Output of a DFT surrogate for real and hypothetical materials.

| compound | space group | method | result |
|---|---|---|---|
| cubic ordered CdS0.25Se0.75 | P-43m | ML-r²SCAN+rVV10 | average linear thermal expansion coefficient at 300 K 3.5 10⁻⁶/K |
| tetragonal ScNb2Ge2 | P4/mbm | ML-DFT (r2SCAN) | average linear thermal expansion coefficient at 300 K 7.7 10⁻⁶/K |
| orthorhombic YCo2Pt | Pmmn | ML-r²SCAN, quasi-harmonic to first order | direction-averaged linear expansion coefficient α_L(300 K) computed with the r2SCAN functional 10.5 10⁻⁶/K |
| orthorhombic YPtAl2 | Cmcm | ML-r²SCAN, quasi-harmonic to first order | direction-averaged linear expansion coefficient α_L(300 K) computed with the r2SCAN functional 9.4 10⁻⁶/K |
| rhombohedral strontium hexafluorogermanate | R-3m | ML-r²SCAN, quasi-harmonic to first order | direction-averaged linear expansion coefficient α_L(300 K) computed with the r2SCAN functional 21.1 10⁻⁶/K |
| ThMgSi2 | I41/amd | ML-r²SCAN, quasi-harmonic to first order | direction-averaged linear expansion coefficient α_L(300 K) computed with the r2SCAN functional 10.6 10⁻⁶/K |
| rhombohedral Ac5Si3Ni5Ge2 | R3m | ML-r²SCAN, quasi-harmonic to first order | direction-averaged linear expansion coefficient α_L(300 K) computed with the r2SCAN functional 11.7 10⁻⁶/K |
| cubic dysprosium monoantimonide | Fm-3m | ML-r²SCAN, quasi-harmonic to first order | direction-averaged linear expansion coefficient α_L(300 K) computed with the r2SCAN functional 10.1 10⁻⁶/K |
| tetragonal Sc3FeRu4 | P4/mmm | ML-r²SCAN, quasi-harmonic to first order | direction-averaged linear expansion coefficient α_L(300 K) computed with the r2SCAN functional 8.5 10⁻⁶/K |
| monoclinic NiV3N4 | C2/m | ML-r²SCAN, quasi-harmonic to first order | direction-averaged linear expansion coefficient α_L(300 K) computed with the r2SCAN functional 8.2 10⁻⁶/K |
| orthorhombic Mn5Co6Ge | Immm | ML-r²SCAN, quasi-harmonic to first order | direction-averaged linear expansion coefficient α_L(300 K) computed with the r2SCAN functional 10.5 10⁻⁶/K |
| rhombohedral Eu2Au6Al3 | R-3c | ML-r²SCAN, quasi-harmonic to first order | direction-averaged linear expansion coefficient α_L(300 K) computed with the r2SCAN functional 14.6 10⁻⁶/K |
| tetragonal Nb2Ni | P4_2/mnm | ML-r²SCAN, quasi-harmonic to first order | direction-averaged linear expansion coefficient α_L(300 K) computed with the r2SCAN functional 7.1 10⁻⁶/K |
| orthorhombic Mg2ZnTeS2 | Cmc2_1 | ML-r²SCAN, quasi-harmonic to first order | direction-averaged linear expansion coefficient α_L(300 K) computed with the r2SCAN functional 6.6 10⁻⁶/K |
| orthorhombic SrMg2O3 | Immm | ML-r²SCAN, quasi-harmonic to first order | direction-averaged linear expansion coefficient α_L(300 K) computed with the r2SCAN functional 11.1 10⁻⁶/K |
| La2IrPdP2O2 | P-4m2 | ML-DFT (r2SCAN) | average linear thermal expansion coefficient at 300 K 11.6 10⁻⁶/K |
| orthorhombic SrCu2O3 | Cmmm | ML-DFT (r2SCAN) | average linear thermal expansion coefficient at 300 K 11.6 10⁻⁶/K |
| Cu2WO6 | Pbcn | ML-DFT (r2SCAN) | average linear thermal expansion coefficient at 300 K 7.7 10⁻⁶/K |
| monoclinic Ca5Pt2Ag | P2_1/m | ML-DFT (r2SCAN) | average linear thermal expansion coefficient at 300 K 15.2 10⁻⁶/K |
| orthorhombic CdPd2Te6 | Pbca | ML-r²SCAN, quasi-harmonic to first order | direction-averaged linear expansion coefficient α_L(300 K) computed with the r2SCAN functional 13.3 10⁻⁶/K |
| tetragonal Zn5GaNiRh3 | P4/mmm | ML-DFT (r2SCAN) | average linear thermal expansion coefficient at 300 K 12.9 10⁻⁶/K |
| tetragonal NiPo8Pt3 | I4mm | ML-r²SCAN+rVV10 | average linear thermal expansion coefficient at 300 K 11.2 10⁻⁶/K |
| tetragonal LaFe4Al8 | I4/mmm | ML-r²SCAN, quasi-harmonic to first order | direction-averaged linear expansion coefficient α_L(300 K) computed with the r2SCAN functional 11.8 10⁻⁶/K |
| tetragonal Li3AuO3 | P4_2/mnm | ML-r²SCAN, quasi-harmonic to first order | direction-averaged linear expansion coefficient α_L(300 K) computed with the r2SCAN functional 17.9 10⁻⁶/K |
| rhombohedral BeSi2Sb2 | R-3m | ML-r²SCAN, quasi-harmonic to first order | direction-averaged linear expansion coefficient α_L(300 K) computed with the r2SCAN functional 8.5 10⁻⁶/K |
| InIr | P4/mmm | ML-DFT (r2SCAN) | average linear thermal expansion coefficient at 300 K 10.7 10⁻⁶/K |
| rhombohedral AgZn6Ga | R-3 | ML-r²SCAN, quasi-harmonic to first order | direction-averaged linear expansion coefficient α_L(300 K) computed with the r2SCAN functional 23.4 10⁻⁶/K |
| monoclinic Pd16Mn3 | C2/c | ML-r²SCAN, quasi-harmonic to first order | direction-averaged linear expansion coefficient α_L(300 K) computed with the r2SCAN functional 12.4 10⁻⁶/K |
| monoclinic Pd8AgBi2 | C2/m | ML-r²SCAN, quasi-harmonic to first order | direction-averaged linear expansion coefficient α_L(300 K) computed with the r2SCAN functional 15.3 10⁻⁶/K |
| triclinic Po10Ge15P36Se5 | P-1 | ML-r²SCAN, quasi-harmonic to first order | direction-averaged linear expansion coefficient α_L(300 K) computed with the r2SCAN functional 8.3 10⁻⁶/K |
| cubic tantalum(IV) carbide | Fm-3m | ML-DFT (r2SCAN) | average linear thermal expansion coefficient at 300 K 6.0 10⁻⁶/K |
| monoclinic CaB2N14 | C2 | ML-r²SCAN, quasi-harmonic to first order | direction-averaged linear expansion coefficient α_L(300 K) computed with the r2SCAN functional 28.7 10⁻⁶/K |